{"formula": "CaCs2Te2", "sg": "Ibam", "xc": "ML-r2SCAN", "low-frequency dielectric constant": 7.5}
{"formula": "Na3MnIn3O8", "sg": "R-3m", "xc": "ML-r²SCAN+U and HSE06", "low-frequency dielectric constant": 9.9}
{"formula": "Nb2O5", "sg": "Cmcm", "xc": "ML-r²SCAN and r²SCAN+rVV10", "low-frequency dielectric constant": 16.2}
{"formula": "Ba2Cu6Ra3S14Sn3", "sg": "P1", "xc": "ML-r²SCAN+rVV10", "low-frequency dielectric constant": 12.3}
{"formula": "CH5CaO4P", "sg": "Pnma", "xc": "ML-r²SCAN+rVV10 and HSE06", "low-frequency dielectric constant": 5.30}
{"formula": "YScZrO5", "sg": "P-1", "xc": "ML-r2SCAN", "low-frequency dielectric constant": 21.1}
{"formula": "Mg2SrTe3", "sg": "Immm", "xc": "ML-r²SCAN and r²SCAN+rVV10", "low-frequency dielectric constant": 20.7}
{"formula": "Mo2O6Sn", "sg": "Pa-3", "xc": "ML-r2SCAN", "low-frequency dielectric constant": 12.4}
{"formula": "LaV3O7", "sg": "Pnma", "xc": "ML-PBEsol+U", "low-frequency dielectric constant": 15.0}
{"formula": "TlV2CrS2O6", "sg": "C2/c", "xc": "ML-r²SCAN+U, with HSE06's ε∞", "low-frequency dielectric constant": 13.5}
{"formula": "AsO4Sc", "sg": "I4_1/a", "xc": "ML-r2SCAN", "low-frequency dielectric constant": 15.8}
{"formula": "BeGe2P4Sn", "sg": "I-4", "xc": "ML-r²SCANh", "low-frequency dielectric constant": 13.3}